amorphous B68Si32 oxynitride with 15% N by ML-r2SCAN with HSE06's shift (remark: a learned potential made the glass; this method failed a lab check) → predicted Tauc gap 5.81 eV
glassy 65Ta2O5·24La2O3·11Al2O3 by ML-r2SCAN with HSE06's shift (remark: a learned potential made the glass; this method failed a lab check) → predicted Tauc gap 4.89 eV
amorphous La67Zr24Hf9 oxide by ML-r2SCAN with HSE06's shift (remark: a learned potential made the glass; this method failed a lab check) → predicted Tauc gap 5.15 eV
amorphous Hf67C33 oxide by ML-r2SCAN with HSE06's shift (remark: a learned potential made the glass; this method failed a lab check) → predicted Tauc gap 5.43 eV
amorphous W46B28Si20Al6 oxynitride with 50% N by ML-r2SCAN with HSE06's shift (remark: a learned potential made the glass; this method failed a lab check) → predicted Tauc gap 3.27 eV
non-crystalline (La₂O₃)₀.₅₀₄(ZrO₂)₀.₄₉₆ by ML-r2SCAN with HSE06's shift (remark: a learned potential made the glass; this method failed a lab check) → predicted Tauc gap 5.14 eV
non-crystalline Hf₀.₆₆Ta₀.₃₄O₁.₅₂₅N₀.₄₃ by ML-r2SCAN with HSE06's shift (remark: a learned potential made the glass; this method failed a lab check) → predicted Tauc gap 3.70 eV
amorphous Ta75Ti16Si9 oxide by ML-r2SCAN with HSE06's shift (remark: a learned potential made the glass; this method failed a lab check) → predicted Tauc gap 4.51 eV